ML estimates for materials that may not exist (not calculations):

(101)-oriented ScTiGe surface [Pnma, no. 62] by ML-RPBE => adsorption energy of H by RPBE -1.10 eV
(010)-oriented Sb₄S₄ surface [P2₁/c, no. 14] by ML-DFT (r2SCAN) => adsorption energy of NH3 by r2SCAN -0.56 eV
(310)-oriented Bi₅Br₇ surface [C2/m, no. 12] by ML-RPBE => adsorption energy of N by RPBE 1.53 eV
(11-21)-oriented Co₃C surface [P6₃22, no. 182] by ML-RPBE => adsorption energy of H by RPBE -0.53 eV